Machine-learning estimates, not calculations

Task: estimate the surrogate r²SCAN+rVV10 result for a film of orthorhombic AuSn4 (001) on cubic ZrRu (110).
Answer: work of separation 2.57 J/m²

Task: estimate the surrogate r²SCAN+rVV10 result for a film of hexagonal Zr5Al3C (10-10) on hexagonal Mg (0001).
Answer: work of separation 2.05 J/m²

Q: What does surrogate r²SCAN+rVV10 give for a film of orthorhombic Ru5Si3 (010) on orthorhombic Pd7Se4 (010)?
A: The work of separation is 3.07 J/m².

Task: estimate the surrogate r²SCAN+rVV10 result for a film of cubic FeRh (110) on tetragonal TiAlN2 (001) [rock salt (100)].
Answer: work of separation 2.93 J/m²

Q: What does surrogate r²SCAN+rVV10 give for a film of cubic ZrRu (100) on face-centered cubic Pd (111)?
A: The work of separation is 5.14 J/m².

Q: What does surrogate r²SCAN+rVV10 give for a film of cubic Nb3Ge (100) on 4H SiC (11-20) (remark: this method failed a lab check: work of separation)?
A: The work of separation is 3.53 J/m².

Q: What does surrogate r²SCAN+rVV10 give for a film of CsCl-type HoMg (100) on hexagonal NiAs (10-10)?
A: The work of separation is 3.47 J/m².

Q: What does surrogate r²SCAN+rVV10 give for the Pd (001)/NbSi2 (11−21) (C40 type) interface (remark: this method has passed no lab check, and failed one on pairs that react)?
A: The work of separation is 4.35 J/m².

Q: What does surrogate r²SCAN+rVV10 give for a film of hexagonal Pr (0001) on TiSi2 (010) [Fddd]?
A: The work of separation is 2.69 J/m².

Task: estimate the surrogate r²SCAN+rVV10 result for a film of delafossite PtCoO2 (0001) on chalcopyrite CuBS2 (110) (remark: this method failed a lab check: work of separation).
Answer: work of separation 3.04 J/m²

Q: What does surrogate r²SCAN+rVV10 give for a film of hexagonal ZrB2 (10-11) on zircon-type HfSiO4 (101) (remark: this method failed a lab check: work of separation)?
A: The work of separation is 1.46 J/m².

Q: What does surrogate r²SCAN+rVV10 give for a film of α-Ti3SiC2 (0001) on rhombohedral TlErS2 (0001) (remark: this method failed a lab check: work of separation)?
A: The work of separation is 1.53 J/m².

Task: estimate the surrogate r²SCAN+rVV10 result for a film of pyrite CuS2 (100) on orthorhombic Sr2Nb2O7 (010) (remark: this method failed a lab check: work of separation).
Answer: work of separation 0.36 J/m²

Task: estimate the surrogate r²SCAN+rVV10 result for Cd(0001) on Zr-ended ZrB2(0001) (aluminium diboride structure) (remark: this method has passed no lab check, and failed one on pairs that react).
Answer: work of separation 2.79 J/m²

Q: What does surrogate r²SCAN+rVV10 give for a film of hexagonal MnSb (10-10) on tetragonal PbTiO3 (100) (remark: this method failed a lab check: work of separation)?
A: The work of separation is 0.54 J/m².

Q: What does surrogate r²SCAN+rVV10 give for a film of cubic Mg2Si (111) on rhombohedral RbErO2 (10-14)?
A: The work of separation is 0.88 J/m².

Q: What does surrogate r²SCAN+rVV10 give for a film of cubic ScAl3 (111) on cubic LaPt2 (111)?
A: The work of separation is 3.04 J/m².

Task: estimate the surrogate r²SCAN+rVV10 result for a film of hexagonal Nb2AlC (0001) on t-ZrO2 (101) (remark: this method failed a lab check: work of separation).
Answer: work of separation 2.24 J/m²

Task: estimate the surrogate r²SCAN+rVV10 result for a film of hexagonal Co (0001) on rhombohedral KHoS2 (10-14) (remark: this method failed a lab check: work of separation).
Answer: work of separation 1.45 J/m²

Q: What does surrogate r²SCAN+rVV10 give for a film of hexagonal Ru (0001) on rhombohedral ZnGeO3 (0001) (remark: this method failed a lab check: work of separation)?
A: The work of separation is 1.22 J/m².

Task: estimate the surrogate r²SCAN+rVV10 result for a film of tetragonal MnGa (001) on tetragonal Nb5Te4 (110).
Answer: work of separation 1.74 J/m²

Q: What does surrogate r²SCAN+rVV10 give for a film of hexagonal Zr (0001) on orthorhombic SnWO4 (010) (remark: this method failed a lab check: work of separation)?
A: The work of separation is 2.08 J/m².

Task: estimate the surrogate r²SCAN+rVV10 result for a film of rhombohedral HgIn (10-14) on cubic TiN (100).
Answer: work of separation 1 J/m²

Task: estimate the surrogate r²SCAN+rVV10 result for a film of tetragonal CrO2 (110) on TiO2 (100) [P4_2/mnm] (remark: this method failed a lab check: work of separation).
Answer: work of separation 0.66 J/m²